Crystal & Space group & System & Theory & Result \\
\hline
Pu2Sc2SnSiC & C2/m & (31-1) surface & ML-RPBE & adsorption energy of N by RPBE -1.44 eV \\
intermetallic Pd$_{2}$Sn$_{3}$(10-11) & P-3m1, No. 164 & - & ML-RPBE & adsorption energy of H by RPBE 0.34 eV \\
intermetallic La$_{2}$Zn$_{3}$GaPt(0001) & P6$_{3}$/mmc, No. 194 & - & an ML model of the study of adsorption in HSE06+D4 (starting from r2SCAN's structures) & adsorption energy of Cl by HSE06+D4 -2.74 eV \\
intermetallic Pd$_{8}$Au$_{2}$Sn(10-1) & C2/m, No. 12 & - & ML-RPBE & adsorption energy of S by RPBE -1.18 eV \\
Co32Ni15Cu & Cm & (100) surface & ML-RPBE & adsorption energy of N by RPBE -0.24 eV \\
BaCuSi (barium copper silicide) & Immm, No. 71 & (001) slab & ML-RPBE & adsorption energy of H by RPBE -0.20 eV \\
NbOsB (niobium osmium boride) & Pbam, No. 55 & (041) slab & ML-RPBE & adsorption energy of H by RPBE -0.90 eV \\
Cr$_{2}$ZnGe (chromium zinc germanide) & I4/mcm, No. 140 & (310) slab & an ML model of the study of adsorption in HSE06+D4 (starting from r2SCAN's structures) & adsorption energy of NH3 by HSE06+D4 -1.05 eV \\
intermetallic Fe$_{5}$Au$_{3}$(104) & P4/mmm, No. 123 & - & ML-RPBE & adsorption energy of COOH by RPBE -0.76 eV \\
MnNi & P21/m & (101) surface & an ML model of the study of adsorption in HSE06 (starting from r2SCAN's structures) & adsorption energy of CO by HSE06 -1.80 eV \\
intermetallic SmZrTl$_{2}$(100) & P4/mmm, No. 123 & - & ML-RPBE & adsorption energy of H by RPBE -0.60 eV \\
CsBaTl$_{2}$O$_{5}$ (cesium barium thallium oxide) & P-1, No. 2 & (010) slab & an ML model of the study of adsorption in HSE06+D4 (starting from r2SCAN's structures) & adsorption energy of OH by HSE06+D4 1.17 eV \\
CsB$_{3}$S$_{5}$(101) & P2$_{1}$2$_{1}$2$_{1}$, No. 19 & - & an ML model of the study of adsorption in HSE06 (starting from r2SCAN+rVV10's structures) & adsorption energy of C by HSE06 4.54 eV \\
intermetallic CePdGa$_{3}$(021) & Cmcm, No. 63 & - & ML-r2SCAN & adsorption energy of OOH by r2SCAN 2.21 eV \\
intermetallic Ti$_{6}$Tl$_{5}$(010) & Ibam, No. 72 & - & ML-RPBE & adsorption energy of S by RPBE -2.91 eV \\
TiIn5 & Cmmm & (001) surface & an ML model of the study of adsorption in HSE06+D4 (starting from r2SCAN's structures) & adsorption energy of HCOO by HSE06+D4 -1.90 eV \\